Estimates from a network trained on simulations for possibly hypothetical materials:

Te on Sb's site in Na2AuSb [Cmcm] was studied in ML-r2SCAN+rVV10 with HSE06 band edges (remark: further charges may be stable), where its transition level above valence band (+1/0) equals 0.67 eV.

Within ML-r2SCAN+rVV10, single-layer GaS/Zn(10-10) is found to have a unrelaxed work of separation of 0.31 J/m².

potassium tetracyanoplatinate [#56] was studied in ML-r²SCAN, where its hole mass equals 1.46 m_e.

Within ML-r2SCAN+rVV10, a-AlTe (atomic ratio Al:Te = 19:81) (remark: a learned potential made the glass) is found to have a Young's modulus of 21.1 GPa.

Within ML-r²SCAN, LiBe4P3 [#107] is found to have a shear modulus of 56 GPa.

V_Ga migration in La3GaGe [#59] (path: the easiest) was studied in ML-r2SCAN on a learned potential's paths, where its migration barrier equals 1.41 eV.

Rb2CuP [#150] was studied in ML-r2SCAN+rVV10, where its formation energy equals -0.35 eV/atom.

Within ML-HSE06 + SOC, the In0.875Al0.125As0.625P0.375/InAlAs (In content 37.5%) interface, coherently strained to (001)-oriented GaAs (remark: this method failed a lab check) is found to have an electron barrier from the first layer into the second of 0.53 eV.

Ca2IrPd4Ge3 [P-4m2] was studied in ML-r²SCAN, where its plasma frequency equals 3.82 eV.

Within ML-HSE, Br incorporated on the S sublattice in lead(II) sulfide [#225] (remark: further charges may be stable) is found to have a transition level above valence band (+1/0) of 0.81 eV.

Gd8Te32As15 [#166] was studied in ML-r2SCAN+D4, where its bulk modulus equals 26.0 GPa.

TiCdTeO6 [P-31c] was studied in ML-r2SCAN+rVV10, where its predicted band gap equals 2.76 eV.

Within ML-r2SCAN+rVV10, Fr2UTlI5Cl2 [P2] is found to have a hole mass of 4.2 m_e.

Gd8Mg7O24 [#2] was studied in ML-r²SCAN, where its shear modulus equals 70 GPa.

Within ML-r²SCAN, MoZn3 [#187] is found to have a mean linear thermal expansion at 300 K of 13.9 ppm/K.

Within ML-HSE06 + SOC, the GaAs/InAlP (In content 75%) interface, coherently strained to (001)-oriented GaP0.75Sb0.25 (remark: this method failed a lab check) is found to have an electron barrier from the first layer into the second of 0.15 eV.